Estimates, from a fitted model

For each compound: ML-estimated shear modulus [GPa]; ML-estimated melting temperature T_m [K]
La6S = 18.7 1282
Hg0.08Yb0.92 = 12.0 1018
BaSr0.06Ca0.94Ge = 18.6 1438
RbBr0.03Cl0.97 = 7.6 963
CeCd3 = 24.6 1167
Er2Si2Mg = 65 1929
Al0.1H0.016C0.9O1.972 = 10.7 517
NiPdAs2 (P21/m) = 45.0 1037